Machine-learning estimates, not calculations

[ML-estimated r²SCAN+rVV10] Pm-3m NbIr3(111) on C2/c ZnSiO3(100) (remark: this method failed a lab check: work of separation): work of separation = 2.07 J/m²
[ML-estimated r²SCAN+rVV10] I41/amd MoB(001) on P63mc PbI2(0001) (remark: this method failed a lab check: work of separation): work of separation = 0.53 J/m²
[ML-estimated r²SCAN+rVV10] W(110) [Pm-3n]/BeF2(10-10) [P3_121] interface (remark: this method failed a lab check: work of separation): work of separation = 0.97 J/m²
[ML-estimated r²SCAN+rVV10] ZnGeAs2(110) [I-42d]/Ba2ZnAs2(010) [Ibam] interface: work of separation = 0.67 J/m²
[ML-estimated r²SCAN+rVV10] AlAs(110) [F-43m]/PtP2(110) [Pa-3] interface: work of separation = 1.83 J/m²
[ML-estimated r²SCAN+rVV10] LaTe(100) [Fm-3m]/Ir(100) [Fm-3m] interface: work of separation = 2.99 J/m²
[ML-estimated r²SCAN+rVV10] VRh3(110) [Pm-3m]/Nb3Pt(110) [Pm-3n] interface: work of separation = 5.76 J/m²
[ML-estimated r²SCAN+rVV10] Fd-3m ScNi2(111) on Fm-3m CdF2(111) (remark: this method failed a lab check: work of separation): work of separation = 2.97 J/m²
[ML-estimated r²SCAN+rVV10] HoTl(100) [Pm-3m]/Ta2C(10-10) [P-3m1] interface: work of separation = 4.25 J/m²
[ML-estimated r²SCAN+rVV10] Ir3Si(110) [I4/mcm]/BaCO3(101) [Pnma] interface (remark: this method failed a lab check: work of separation): work of separation = 1.33 J/m²
[ML-estimated r²SCAN+rVV10] MoTe2(0001) [P6_3/mmc]/TlBiS2(10-11) [R-3m] interface: work of separation = 0.28 J/m²
[ML-estimated r²SCAN+rVV10] PaN(111) [Fm-3m]/Ru5Si3(010) [Pbam] interface: work of separation = 4.86 J/m²
[ML-estimated r²SCAN+rVV10] Ca(001) on SrHfO3(001) (orthorhombic perovskite structure) (remark: this method failed a lab check: a work of adhesion's change between two substrates): work of separation = 1.16 J/m²
[ML-estimated r²SCAN+rVV10] Im-3m Cs(100) on P6/mmm HfB2(10-11): work of separation = 0.73 J/m²
[ML-estimated r²SCAN+rVV10] Ru(0001) bonded to Y-terminated YB2(11−21) (aluminium diboride type) (remark: this method has passed no lab check, and failed one on pairs that react): work of separation = 3.06 J/m²
[ML-estimated r²SCAN+rVV10] Ca(001) bonded to MgTiO3(0001) (ilmenite type) (remark: this method failed a lab check: a work of adhesion's change between two substrates): work of separation = 1.63 J/m²
[ML-estimated r²SCAN+rVV10] ZrH2(101) [I4/mmm]/WN(10-10) [P-6m2] interface: work of separation = 2.6 J/m²
[ML-estimated r²SCAN+rVV10] GaSb(100) [F-43m]/As2O5(100) [P2_12_12_1] interface: work of separation = 2.22 J/m²
[ML-estimated r²SCAN+rVV10] Rh2P(110) [Fm-3m]/BiAlO3(11-20) [R3c] interface (remark: this method failed a lab check: work of separation): work of separation = 1.54 J/m²
[ML-estimated r²SCAN+rVV10] Ir(001) bonded to SnO2(100) (rutile type) (remark: this method failed a lab check: a work of adhesion's change between two substrates): work of separation = 2.39 J/m²
[ML-estimated r²SCAN+rVV10] Fd-3m LaPt2(111) on Pm-3m CuAu3(100): work of separation = 2.95 J/m²
[ML-estimated r²SCAN+rVV10] In2Se3(10-10) [P6_1]/SnS2(0001) [P-3m1] interface: work of separation = 0.18 J/m²
[ML-estimated r²SCAN+rVV10] ScNbO4(11-1) [P2/c]/SrTe(100) [Fm-3m] interface: work of separation = 0.7 J/m²
[ML-estimated r²SCAN+rVV10] I4/mcm W2B(001) on P4/nmm ZrSiS(001): work of separation = 2.94 J/m²
[ML-estimated r²SCAN+rVV10] NbN(100) [Fm-3m]/CuPN2(101) [I-42d] interface (remark: this method failed a lab check: work of separation): work of separation = 2.2 J/m²
[ML-estimated r²SCAN+rVV10] Ru(0001) bonded to Al-terminated V2AlC(0001) (211 MAX type) (remark: this method has passed no lab check, and failed one on pairs that react): work of separation = 4.79 J/m²
[ML-estimated r²SCAN+rVV10] Nb2C(100) [Pnma]/Ca3SnO(100) [Pm-3m] interface (remark: this method failed a lab check: work of separation): work of separation = 1.71 J/m²
[ML-estimated r²SCAN+rVV10] Nb(100) [Im-3m]/Al2O3(0001) [R-3c] interface (remark: this method failed a lab check: work of separation): work of separation = 2.31 J/m²
[ML-estimated r²SCAN+rVV10] Fm-3m Al(111) on P63/mcm Sc5Ge3(10-10): work of separation = 2.38 J/m²
[ML-estimated r²SCAN+rVV10] Im-3m Fe(110) on Pbcn Rh2O3(001) (remark: this method failed a lab check: work of separation): work of separation = 4.12 J/m²
[ML-estimated r²SCAN+rVV10] SrPd5(0001) [P6/mmm]/Ni(111) [Fm-3m] interface: work of separation = 3.44 J/m²
[ML-estimated r²SCAN+rVV10] Fm-3m Ca(110) on Fd-3m LaMg2(110): work of separation = 1.3 J/m²